AgNbTeO6 (#149) by ML-HSE06 -> predicted Eg 2.0 eV
SrMnGe3PtS10 (#33) by ML-DD-RSH-CAM with spin-orbit coupling -> predicted Eg 2.8 eV
ordered Sm2Te3.75S1.25 (#119) by ML-HSE06 (remark: 4f levels left out) -> predicted Eg 0.0 eV
MnGe4Pd6RhAu6 (#38) by ML-HSE06 -> predicted Eg 0.0 eV